Approximate values from a learned model for materials that may not exist (not simulated directly)

We ran ML-r2SCAN+rVV10 on the (10-10) surface of LiSrP in P63/mmc and found that its E_vac − E_VBM is 3.25 eV.
We ran ML-HSE06 on Ge₃As₂P(010) surface in C2/m (from the bulk band edges) and found that its E_vac − E_VBM is 5.02 eV.
We ran ML-r2SCAN with HSE06's shift on amorphous Cu6As7Se64Si23 (remark: a learned potential made the glass; this method failed a lab check) and found that its estimated band gap energy by the Tauc method is 1.87 eV.
When interstitial H in Be2Ga2PoS3 in C2 (in the growth that favours it most) is calculated with ML-r2SCAN with HSE06 band edges (remark: further charges may be stable), the defect formation energy with E_F halfway between the VBM and CBM is 1.71 eV.